# Predictions of a model fitted to DFT for known or invented materials

At the ML-r²SCAN+rVV10 with HSE06 band edges level, Sb on Te's site in CdBeTe2 [P-4m2] (in the growth that favours it most) (remark: further charges may be stable) shows a defect formation energy E^f for a mid-gap Fermi level of 0.29 eV.
At the ML-r²SCAN+rVV10 with HSE06 band edges level, a Cu substitutional on Zn in cubic Cd3ZnTe4 [#215] (growth conditions most conducive to defect formation) (remark: further charges may be stable) shows a defect formation energy E^f for a mid-gap Fermi level of 0.14 eV.
At the ML-r²SCAN with HSE06 band edges level, Mg vacancy in SrMgS2O6 [Pnma] (in the growth that favours it most) (remark: further charges may be stable) shows a defect formation energy E^f for a mid-gap Fermi level of -0.11 eV.
At the ML-r²SCAN+rVV10 with HSE06 band edges level, an Y substitutional on Zn in monoclinic AgZnInSe3 [#8] (growth conditions most conducive to defect formation) (remark: further charges may be stable) shows a defect formation energy E^f for a mid-gap Fermi level of 1.31 eV.
According to an ML model of the study of a defect (r²SCAN, against HSE06's band edges), a missing O atom in orthorhombic Tl2ZrO4 [#62] (remark: further charges may be stable) has a defect formation energy E_f (EF at midgap, most favorable chemical potentials) of 0.75 eV.
At the ML-r²SCAN+rVV10 with HSE06 band edges level, an Al substitutional on Mg in cubic MgHg3Se4 [#215] (growth conditions most conducive to defect formation) (remark: further charges may be stable) shows a defect formation energy E^f for a mid-gap Fermi level of -0.62 eV.
According to an ML model of the study of a defect (r²SCAN, against HSE06's band edges, with one trapped carrier's self-interaction removed), a N interstitial in trigonal Mg4Ta2O9 [#165] (remark: further charges may be stable) has a defect formation energy E_f (EF at midgap, most favorable chemical potentials) of 5.78 eV.
According to ML-r²SCAN with HSE06 band edges, a missing Ca atom in orthorhombic Ca2Sn [#62] (growth conditions most conducive to defect formation) (remark: further charges may be stable) has a defect formation energy E^f for a mid-gap Fermi level of 0.88 eV.